Approximate values: calculated results with some random noise added.

We report the approximate r2SCAN+rVV10 with HSE06 band edges valence band offset (InGaSb2 relative to SrAl4O7) for P-4m2 InGaSb2(100) [zincblende (110)] on C2/c SrAl4O7(001) as 2.85 eV.
For the Ni–vacancy pair moving on the Pt sublattice in Pt (#225, fcc), approximate r²SCAN gives the solute-vacancy binding energy (positive = attractive) as 0.0 eV.
For the Fe3C(110)/Mg3Sb2(10-11) interface (remark: this method failed a lab check: a barrier's change between two metals on one substrate), we find the approximate r2SCAN+rVV10 with HSE06 band edges Schottky barrier Φ_n to be about 1.03 eV.
For interstitial Zr diffusion in GaSb (#216, zinc-blende, charge state +2, unpaired electrons: 2) (remark: If the spin changes on the way, to 0 unpaired electrons, the barrier in r2SCAN could be as low as 1.59 eV), the approximate r²SCAN migration barrier for 3D diffusion is 1.12 eV.
For 1L-GeSe/1L-SnS2 (remark: unreliable, as it has next to no gap; this method failed a lab check: barrier for holes), the valence band offset (SnS2 relative to GeSe) at the approximate r2SCAN+rVV10 with HSE06 band edges level of theory is about -2.60 eV.
Method: approximate r2SCAN with HSE06 band edges; property: Schottky barrier Φ_n; structure: AlGaN2(000-1) contacted by RhAs (remark: this method failed its lab check); value: about 1.7 eV.
Question: For the junction between the InAs layer and the underlying (001)-oriented GaSb, what is the valence band offset (InAs relative to GaSb) in approximate r²SCAN? Answer: about -0.26 eV.
The valence band offset (HfZrO4 relative to HgCdO2) that approximate r2SCAN+rVV10 with HSE06 band edges assigns to P-1 HfZrO4(101) [baddeleyite (-101)] on C2/m HgCdO2(11-1) is about -0.5 eV.
